Fm-3m Na2Te(110) on P42/mnm TiO2(101) by ML-r²SCAN+rVV10 with HSE06 band edges => valence band offset ΔEv (positive if lower in TiO2) 1.57 eV
ZnTe(100)/Sc2O3(100) heterostructure by ML-r²SCAN+rVV10 with HSE06 band edges => valence band offset ΔEv (positive if lower in Sc2O3) 3.22 eV
SrMg2Bi2(0001)/CuBS2(103) heterostructure, coincidence cell 4 by ML-r²SCAN+rVV10 with HSE06 band edges => valence band offset ΔEv (positive if lower in CuBS2) 1.69 eV
Ag3PO4(100)/PbS(100) heterostructure by ML-r²SCAN+rVV10 with HSE06 band edges => valence band offset ΔEv (positive if lower in PbS) -1.38 eV
SiC2N4(110)/BaCl2(100) heterostructure by ML-r²SCAN+rVV10 with HSE06 band edges => valence band offset ΔEv (positive if lower in BaCl2) 0.92 eV
AgAlS2(103)/rhombohedral LaAlO3(0001) heterostructure by ML-r²SCAN+rVV10 with HSE06 band edges => valence band offset ΔEv (positive if lower in LaAlO3) 2.06 eV
InGa3N4(010) [wurtzite (11-20)]/hexagonal BN(0001) heterostructure by ML-r²SCAN+rVV10 with HSE06 band edges => valence band offset ΔEv (positive if lower in BN) 0.69 eV
CuBr(110)/CdP2(100) heterostructure by ML-r²SCAN+rVV10 with HSE06 band edges => valence band offset ΔEv (positive if lower in CdP2) -0.08 eV
CaMg2Bi2(0001)/IrSb3(110) heterostructure by ML-r²SCAN+rVV10 with HSE06 band edges => valence band offset ΔEv (positive if lower in IrSb3) 0.09 eV
P4/nmm BiOF(001) on P63/mmc WSe2(0001) by ML-r²SCAN+rVV10 with HSE06 band edges => valence band offset ΔEv (positive if lower in WSe2) -2.42 eV
Fd-3m Ge(110) on I4/mmm K2HgO2(001) by ML-r²SCAN+rVV10 with HSE06 band edges => valence band offset ΔEv (positive if lower in K2HgO2) 0.67 eV
AlN(10-10)/Rb2SnCl6(111) heterostructure by ML-r²SCAN+rVV10 with HSE06 band edges => valence band offset ΔEv (positive if lower in Rb2SnCl6) 1.85 eV
BaWO4(001)/SrSi6N8(010) heterostructure, coincidence cell 2 by ML-r²SCAN+rVV10 with HSE06 band edges => valence band offset ΔEv (positive if lower in SrSi6N8) -2.68 eV
ZnSe(110)/rhombohedral InSe(0001) heterostructure by ML-r²SCAN+rVV10 with HSE06 band edges => valence band offset ΔEv (positive if lower in InSe) -0.47 eV
LiF(100)/InVO4(011) heterostructure by ML-r²SCAN+rVV10 with HSE06 band edges => valence band offset ΔEv (positive if lower in InVO4) -1.45 eV
tetragonal BaTiO3(100)/TeO2(100) heterostructure by ML-r²SCAN+rVV10 with HSE06 band edges => valence band offset ΔEv (positive if lower in TeO2) -0.18 eV
Gd3NbO7(100)/TiS2(0001) heterostructure by ML-r²SCAN+rVV10 with HSE06 band edges (remark: 4f levels left out) => valence band offset ΔEv (positive if lower in TiS2) -0.89 eV
KCl(100)/BiF3(010) heterostructure by ML-r²SCAN+rVV10 with HSE06 band edges => valence band offset ΔEv (positive if lower in BiF3) 1.30 eV
Ba2PCl(0001)/As2Te3(001) heterostructure by ML-r²SCAN+rVV10 with HSE06 band edges => valence band offset ΔEv (positive if lower in As2Te3) 0.29 eV
tetragonal PbTiO3(100)/LiI(110) heterostructure by ML-r²SCAN+rVV10 with HSE06 band edges => valence band offset ΔEv (positive if lower in LiI) -1.02 eV
LiF(100)/Cu2O(110) heterostructure by ML-r²SCAN+rVV10 with HSE06 band edges => valence band offset ΔEv (positive if lower in Cu2O) -5.18 eV
hexagonal GaN(11-20)/ScNbO4(001) heterostructure by ML-r²SCAN+rVV10 with HSE06 band edges => valence band offset ΔEv (positive if lower in ScNbO4) 1.70 eV
K2O(111)/KInTe2(211) heterostructure by ML-r²SCAN+rVV10 with HSE06 band edges => valence band offset ΔEv (positive if lower in KInTe2) 0.40 eV
BaSnF6(01-12)/CuAlS2(110) heterostructure by ML-r²SCAN+rVV10 with HSE06 band edges => valence band offset ΔEv (positive if lower in CuAlS2) -5.43 eV
ZnO(11-20)/Sr3SiO5(110) heterostructure by ML-r²SCAN+rVV10 with HSE06 band edges => valence band offset ΔEv (positive if lower in Sr3SiO5) -0.68 eV
F-43m InSb(110) on C2/c SrGeO3(10-1) by ML-r²SCAN+rVV10 with HSE06 band edges => valence band offset ΔEv (positive if lower in SrGeO3) 3.92 eV
LiAlGe(110)/cubic ZrO2(110) heterostructure by ML-r²SCAN+rVV10 with HSE06 band edges => valence band offset ΔEv (positive if lower in ZrO2) 4.34 eV
Fm-3m K2Te(110) on Fd-3m C(100) by ML-r²SCAN+rVV10 with HSE06 band edges => valence band offset ΔEv (positive if lower in C) -0.07 eV
BaMg2P2(10-11)/NdOCl(001) heterostructure by ML-r²SCAN+rVV10 with HSE06 band edges (remark: 4f levels left out) => valence band offset ΔEv (positive if lower in NdOCl) 4.05 eV
F-43m CdTe(110) on P63/mmc WS2(0001) by ML-r²SCAN+rVV10 with HSE06 band edges => valence band offset ΔEv (positive if lower in WS2) -0.05 eV
Pnnm FeP2(101) on Pm-3m BaSnO3(100), fit 3 by ML-r²SCAN+rVV10 with HSE06 band edges => valence band offset ΔEv (positive if lower in BaSnO3) 2.05 eV
Bi2Al4O9(010)/PbS(110) heterostructure by ML-r²SCAN+rVV10 with HSE06 band edges => valence band offset ΔEv (positive if lower in PbS) -2.54 eV